Estimates, from a fitted model

For each compound: ML-estimated energy gap [eV]; ML-estimated Debye temperature [K]; ML-estimated bulk modulus B [GPa]
CsTi0.07W1.93Se6: 0.97, 133, 19.7
CsY2Ag3Se5: 1.83, 200, 43.8
Li0.9Ag0.1Br: 5.42, 226, 24.9
Sb2F9: 5.55, 249, 19.1
TiKCs4O8: 3.61, 201, 33.9
Cu1.97Zn0.98Ge0.09Si0.6975Sn0.2325Se4: 1.66, 264, 69
Cu4P2PdS8: 1.86, 297, 63
RuP2.4Tl1.6: 0.49, 236, 67
Nd0.4Dy1.6O3: 4.96, 385, 152
TmH2O2F: 6.64, 405, 85
Ba3Sc2P4O16: 5.77, 418, 72
Lu5Cs3Te6S3: 2.04, 165, 31.4
GdBa2HoSe5: 2.12, 211, 49.1
Li0.25Na0.75BiS2: 0.86, 225, 39.0
ScCo0.05Cu0.95Ca0.05O2: 3.76, 458, 149
Li1.94Ni0.06C2 (Immm): 3.04, 529, 37.3